Estimated by a model fitted to DFT

At the surrogate r2SCAN level, Ge in interstitial configuration, q = +2 in AlAs [F-43m] (zinc-blende) shows an activation energy for migration of 1.35 eV.

At the surrogate HSE06 level, substitutional lithium on the indium sublattice paired with zirconium replacing an indium atom in zinc-blende InP shows an equilibrium binding energy at mid-gap of 0.63 eV.

At the ML-predicted HSE06 level, Ta_int in charge state 0 in HfSiO4 (zircon-type) shows a rate-limiting migration barrier of 0.56 eV.

According to ML-predicted HSE06, Li on Hf's site next to Sr on Hf's site in baddeleyite-type HfO2 (remark: shallow levels aren't counted) has a depth of the 0/-1 level below the CBM of 4.7 eV.

According to ML-predicted r2SCAN, interstitial C diffusion in Ga2O3 [C2/m] (β-phase, charge +2) has a diffusion barrier of 1.28 eV.

According to ML-HSE06, Mn on Y's site next to interstitial Cl in cubic Y2O3 has a binding energy (positive if they attract) (between neutral defects) of 1.09 eV.

According to estimated HSE06, the V_Zr defect in the first coordination shell of interstitial Be in baddeleyite (ZrO2) has a binding energy (attraction positive) for v_Zr(0) + Be_i(+2) → v_Zr–Be_i(+2) of 1.55 eV.

According to ML-HSE06, Si on F's site next to a vacancy of F in fluorite CaF2 has a complex binding energy for total charge +1 of 1.22 eV.

At the surrogate HSE06 level, substitutional Sb on the Ge site with one Cu atom in an interstitial position as its nearest neighbour in diamond-cubic Ge [Fd-3m] shows an energy lowering upon pairing, Sb_Ge(+1) + Cu_i(+1) + 2 e⁻ → Sb_Ge–Cu_i(0) of -0.11 eV.

At the ML-HSE06 level, In migration by the interstitial mechanism in ZnSe [F-43m] (zinc-blende, charge +3) shows a migration enthalpy of 1.3 eV.

According to ML-HSE06, Li on In's site next to a vacancy of O in bixbyite In2O3 [Ia-3] (remark: shallow levels aren't counted) has a transition level for +2/+1 relative to the VBM of 0.37 eV.

According to ML-HSE06, a Li_Sc substitution next to Y on the Sc site in cubic Sc2O3 (remark: shallow levels aren't counted) has a 0/-2 level relative to the VBM of 1.26 eV.

According to estimated r2SCAN, Cu migration by the interstitial mechanism in C [Fd-3m] (diamond-cubic, charge -1) has a hopping barrier for long-range diffusion of 2.4 eV.

According to ML-estimated HSE06, a pair made of a substitutional magnesium impurity at the lanthanum site and a vanadium interstitial in hexagonal lanthana [P$\bar{3}$m1, #164] (remark: shallow levels aren't counted) has a trap level E$_t$ − E$_v$ (1-/0) of 4.35 eV.

At the ML-predicted HSE06 level, one Mg atom in place of a host Si atom with the Li-on-Si substitution as its nearest neighbour in orthorhombic Si2N2O shows a binding energy (positive if they attract) (Fermi level at the valence band's top) of 1.7 eV.

According to ML-HSE06, substitutional arsenic on the gallium sublattice next to silicon on the gallium site in alpha-GaN has a defect-pair binding energy for As_Ga(0) + Si_Ga(+1) → As_Ga–Si_Ga(+1) of 0.24 eV.

According to surrogate HSE06, Ga on Zr's site next to Si on Hf's site in Hf0.5Zr0.5O2 in hafnia's polar orthorhombic form, with Hf and Zr in alternate (001) planes has a binding energy of the complex formed via Ga_Zr(-1) + Si_Hf(-2) → Ga_Zr–Si_Hf(-3) of 0.11 eV.

According to surrogate HSE06, the Be_Al-F_i pair in α-Al2O3 (remark: shallow levels aren't counted) has a charge transition level (0/-1) below the conduction band minimum of 6.18 eV.

At the ML-estimated r2SCAN level, Mo migration by the interstitial mechanism in TiO2 [I41/amd] (anatase, charge +2) shows a rate-limiting migration barrier of 1.49 eV.

According to estimated HSE06, P on Zn's site next to Ta on Zn's site in wurtzite ZnO [P63mc] has a stabilization energy of the pair in P_Zn(+1) + Ta_Zn(+1) → P_Zn–Ta_Zn(+2) of -0.11 eV.

According to ML-predicted HSE06, the Mg vacancy as a nearest neighbour of Br substituting for O in rock-salt MgO (remark: shallow levels aren't counted) has a transition level above valence band (+1/0) of 1.18 eV.

At the estimated HSE06 level, the C_S-Ga_S pair in bulk 2H-MoS2 (remark: shallow levels aren't counted) shows a 0/-1 level, VBM-referenced of 0.76 eV.

At the estimated HSE06 level, Ga on Si's site next to interstitial H in α-quartz SiO2 [P3221] (remark: shallow levels aren't counted) shows a 0/-2 ionization level above the VBM of 6.44 eV.

According to ML-HSE06, the 1NN complex of the Ti-on-Al substitution with Zr on the La sublattice in rhombohedral LaAlO3 has a binding energy of the complex formed via Ti_Al(0) + Zr_La(0) → Ti_Al–Zr_La(0) of 0.29 eV.